At the ML-r²SCAN+rVV10 level, monolayer BiOBr on PtTe shows a work of separation without relaxation of 0.24 J/m2.
At the ML-r²SCAN+rVV10 level, Sn₁₁Na₂Fr₆Br₆Cl₂₄ [P3̄1c] shows an effective hole mass of 1.21 m₀.
At the ML-r²SCAN+rVV10 level, a Na(110)/PbF₂(111) (fluorite type) stack (remark: this method failed a lab check) shows a work of separation (WoS) of 0.60 J/m2.
According to ML-DFT (r2SCAN), the (0001) surface of Tl8Ta6O19 [R-3] has an E_vac − E_VBM of 5.21 eV.
According to ML-DFT (r2SCAN), Ag₂₄TaO₃₂P₇ [I23] has a bulk modulus of 76 GPa.
According to ML-DFT (r2SCAN), Pt₂ScSi₂ [P6/mmm] has a bulk modulus of 171 GPa.
According to ML-r²SCAN+rVV10 with HSE06 band edges, a Rh(111)/MgO(110) (rock salt type) stack has an n-type Schottky barrier height of 3.37 eV.
According to ML-DFT (r2SCAN), AlCa [Pm3̄m] has an intrinsic resistivity at 300 K of 15.9 micro-ohm cm.
At the ML-r²SCAN+rVV10 level, CsFe4HC13O13 [Cc] shows an electron band mass of 17.7 m₀.
At the ML model of a dielectric-dependent hybrid with spin–orbit coupling level, the SrGe₀.₇₅Zr₀.₂₅O₃–Pb₀.₅Sr₀.₅TiO₃ heterointerface, strained to PrScO₃ (001) (remark: this method failed a lab check) shows a valence band offset ΔEv (positive if lower in Sr₀.₅Pb₀.₅TiO₃) of -0.88 eV.
At the ML-DFT (r2SCAN) level, Zn₅RhY₆ [Cmmm] shows a modulus of elasticity in shear of 37.8 GPa.
According to ML-DFT (r2SCAN), CoRh2Ga3 [P4/mmm] has an ωp of 4.16 eV.